compound & space group & system & functional & remark & result \\
\hline
MgS0.375Se0.625/Al0.75Ga0.25Sb heterostructure (substrate: GaAs(001)) & - & - & ML-HSE06+SOC & this method failed a lab check & hole barrier from the first layer into the second -2.5 eV \\
Ba2SrCa & Immm & - & ML-r²SCAN & - & bulk modulus 10 GPa \\
LiPbFe7O16 & P1 & - & ML-PBE0 & - & estimated band gap 2.1 eV \\
Sc3In on diamond(111) & - & - & ML-r²SCAN & - & interface energy 1.9 J/m² \\
Mg6GeO8 & Fm-3m & - & ML-r²SCAN & - & static permittivity 9 \\
amorphous SiO2/HfO2 with a mixed-oxide dipole layer (75% Tb, 25% Ti) & - & - & ML-r²SCAN & a learned potential made the glass; this method failed a lab check; the HfO2 is largely crystalline & threshold shift -0.30 V \\
Cl in Ag at 850 K & - & - & ML-r²SCAN & - & free energy of segregation to grain boundaries -0.5 eV \\
Se8Sb & I4/mmm & - & ML-r²SCAN & - & bulk modulus 36 GPa \\
Si2Te & Cmcm & - & ML-HSE06+D3 & - & energy of formation 0.0 eV/atom \\
tetragonal CuInS2 (110) covered by rhombohedral Ni3S2 (01-12) & - & - & ML-r2SCAN+rVV10 & this method failed a lab check & work of separation 1.1 J/m² \\
ZrRh2Te & Pnma & (010) surface & ML-r²SCAN & - & adsorption energy of H by r2SCAN -0.7 eV \\
amorphous SiO2/HfO2 with a mixed-oxide dipole layer (50% Ba, 50% U) & - & - & ML-r²SCAN & a learned potential made the glass; this method failed a lab check; the HfO2 is largely crystalline & threshold shift -0.60 V \\
crystalline AlVC2 on an a-Al2O3 substrate, with 2 O/nm² at the interface & - & - & ML-r²SCAN & a learned potential made the glass; this method failed a lab check & effective work function 3.7 eV \\
K3Ce(PO4)2 & P2_1/m & - & ML-r2SCAN+U+rVV10 & - & energy of formation -2.9 eV/atom \\
largely disordered Tc3Pt on an a-Al2O3 substrate, with 2 O/nm² at the interface & - & - & ML-r²SCAN & a learned potential made the glass & unrelaxed work of separation 1.9 J/m² \\
Ni4RhGa & P-1 & - & ML-r²SCAN & - & energy of formation -0.2 eV/atom \\
Y3Ga2(001) surface & P4/mbm & - & an ML model of the study of adsorption in HSE06+D4 (starting from r2SCAN's structures) & - & adsorption energy of O by HSE06+D4 -3.5 eV \\
SiO2/HfO2 (amorphous, oxide dipole layer with Ag/Gd = 50/50, Ag + Gd dose: 3.6×10¹⁴ atoms/cm²) & - & - & ML-r²SCAN & a learned potential made the glass; this method failed a lab check; the HfO2 is largely crystalline & threshold shift -0.84 V \\
amorphous Y0.6In0.4O1.29N0.14 on 4H-SiC & - & - & ML-r2SCAN with hybrid band edges & a learned potential made the glass; this method failed a lab check & electron barrier -1.3 eV \\
H29C23N3O9F4 & P-3m1 & - & ML-r2SCAN+rVV10 & - & energy of formation -0.5 eV/atom \\
HfS3 (hafnium trisulfide) & P2_1/m & point defect F_S & ML-r2SCAN+rVV10 with HSE06 band edges & further charges may be stable & transition level above valence band (+1/0) 1.9 eV \\
SiH & P-3m1 & - & ML-r2SCAN+rVV10 & - & shear modulus 17 GPa \\
K2Mo2O7 & P-1 & (010) surface & ML-r²SCAN & - & ionization energy 6.6 eV \\
2L-YCI & - & - & ML-r2SCAN+rVV10 & this method failed a lab check & work of separation 0.24 J/m² \\